Estimates only: a machine-learned model predicted what each named method would give, and no value below is a calculation or measurement. Some random noise has been added.

For a system consisting of a single Nb interstitial at the interface that Si(001) forms with amorphous Sn0.6Zn0.4O1.6 (remark: an idealized interface; a learned potential made the glass), the ML-r2SCAN interface segregation energy (lowest-energy interface site minus semiconductor bulk site) is about -1.20 eV.
Evaluating the defect-pair binding energy (all species neutral, positive for attraction) for a complex of substitutional Y on the Ge site and a single Ge vacancy at nearest-neighbour separation in SiGe, ordered as zinc blende (the real alloy is random) with ML-HSE06 gives 3.4 eV.
[ML-HSE06] The cumulative binding energy for a vacancy with three Se and one As on neighbouring lattice sites in germanium (remark: all defects neutral) is 7.6 eV.
The binding energy (energy released when two neutral defects form a neutral pair) for Na occupying one Y site and a single Nb interstitial in adjacent positions in the Y2O3 (Ia-3) lattice, according to ML-HSE06, is about 6.8 eV.
The ML-r2SCAN result for the interface segregation energy (lowest-energy interface site minus semiconductor bulk site) of the B interstitial at the buried interface of ScPd3-covered Si(001) (remark: an idealized interface) is about -2.33 eV.
The ML-r2SCAN+rVV10 number for the interfacial work of separation of the interface between Cu(001) and C-ended WC(0001) (tungsten carbide structure) containing H at a dose of 4.9e14 cm^-2 (remark: this method has passed no lab check, and failed one on pairs that react) is 2.9 J/m2.
In the case of the H interstitial paired with one Ru atom in place of a host B atom at nearest-neighbour distance in BN (F-43m), the pair binding energy (energy of the isolated neutral defects minus that of the neutral pair) from ML-HSE06 is 0.4 eV.
The ML-HSE06 functional places the complex binding energy (sum of the two neutral formation energies minus that of the neutral pair) for 3C-SiC with the Co interstitial sitting right next to one F atom in place of a host C atom at about 3.6 eV.
Next is the NiAl(110)/K-ended KMgF3(001) (cubic perovskite structure) boundary decorated with O impurities at 5.3e14 cm⁻² (remark: not checked against measurements), where ML-r2SCAN puts the work of separation after relaxation at about 0.4 J/m².
For an extra Ti atom between lattice sites at the Si(110) face beneath a layer of Sb (arsenic type) (remark: an idealized interface), the best-site segregation energy at the ML-r2SCAN level of theory is -0.16 eV.
ML-r2SCAN puts the energy of segregation (dopant at the optimal interface site minus dopant in the semiconductor) for interstitial Ag at the plane of contact between TaPd3 (relaxed from COD 1523443) and Ge(001) (remark: an idealized interface) at -1.9 eV.
Applied to Pb(111) in contact with Sr-ended cubic perovskite-type SrVO3(001) across an interface containing 1.0e15 atoms/cm² of B (remark: not checked against measurements), ML-r2SCAN gives the work of adhesion (energy per area to part the interface into relaxed surfaces, leaving the impurity where the energy is lower) as 0.8 J/m².
